orthorhombic AlBN2 [Pmc2_1, no. 26], N antisite on the B site by ML-hybrid DFT (HSE06) (remark: further charges may be stable) → charge-state transition level (0/-) referenced to the VBM 2.96 eV
orthorhombic calcium cyanamide [Pna2_1, no. 33] by ML-DFT (r2SCAN) → predicted band gap 4.31 eV
Y5C3P [R3], (02-21) surface, from the bulk band edges by ML-DFT (r2SCAN) → IP 3.04 eV
Al2O3–AgIr interface, with 7 interfacial O atoms per nm² by ML-DFT (r2SCAN) (remark: a learned potential made the glass) → unrelaxed work of separation 2.06 J m⁻²
Fm-3m Mg2Sn(111) on Fm-3m HfO2(111) by ML-r2SCAN+rVV10 with HSE06 band edges → valence band lineup (Mg2Sn measured from HfO2) 4.99 eV
monoclinic Mg3HfZr2N6 [C2/m, no. 12] by ML-hybrid DFT (HSE06) → high-frequency dielectric constant ε∞ 6.93
orthorhombic KAl(NH2)4 [C222_1, no. 20] by ML-DFT (r2SCAN) → formation energy from the elements -0.56 eV/atom
orthorhombic Cs9SbAs2S12 [P2_12_12_1, no. 19] by ML-r2SCAN+rVV10 → predicted band gap 2.15 eV
BaTh2CoSi6 [I41/amd] by ML-DFT (r2SCAN) → bulk modulus B 98 GPa
trigonal Sc2Ir3Al [P-3m1, no. 164] by ML-DFT (r2SCAN) → bulk modulus B 202 GPa
PbCl4 [P21/c] by ML-DFT (r2SCAN) → clamped-ion permittivity ε∞ computed with the r2SCAN functional 3.33
amorphous La67Si33 oxide by ML-DFT (r2SCAN) (remark: a learned potential made the glass) → ΔEf -3.47 eV/atom